Machine-learning estimates for real and hypothetical materials.

* Cs₂Rb₂Hg₂PtAu₂ (No. 225), temperature: 300: ML-r2SCAN isotopically pure average lattice thermal conductivity at 300 K (r2SCAN, BTE) 0.323 W m-1 K-1
* Gd2W3O12 (P213), at 300 K: ML-r2SCAN lattice thermal conductivity κ_pure of isotopically pure material 0.67 W m-1 K-1
* Sr₂CaS₃ (No. 71): ML-r2SCAN+rVV10 isotopically pure average lattice thermal conductivity at 300 K (r2SCAN, BTE) 9.5 W m-1 K-1
* TlGa3P4 (P-43m), at 300 K: ML-r2SCAN lattice thermal conductivity κ_pure of isotopically pure material 30.2 W m-1 K-1
* Ra₃Cr₃GaS₉ (No. 2): ML-r2SCAN isotopically pure average lattice thermal conductivity at 300 K (r2SCAN, BTE) 2.35 W m-1 K-1
* Ag₂ZnCO₄ (No. 10), temperature: 300: ML-r2SCAN isotopically pure average lattice thermal conductivity at 300 K (r2SCAN, BTE) 2.68 W m-1 K-1
* Ba5Sc6Si4Te22 (C2/m), temperature: 300: ML-r2SCAN isotopically pure average lattice thermal conductivity at 300 K (r2SCAN, BTE) 0.58 W m-1 K-1
* Sr₃S₂Se (No. 164), at T = 300 K: ML-r2SCAN+rVV10 lattice thermal conductivity κ_pure of isotopically pure material 8.8 W m-1 K-1